At the ML-r2SCAN with HSE06's shift level, amorphous (SiO2)0.767(Li2O)0.111(ZrO2)0.122 (remark: a learned potential made the glass; this method failed a lab check) shows a predicted Tauc optical gap of 6.02 eV. According to ML-r2SCAN with HSE06's shift, amorphous Al29S71 (remark: a learned potential made the glass; this method failed a lab check) has a predicted Tauc optical gap of 2.90 eV.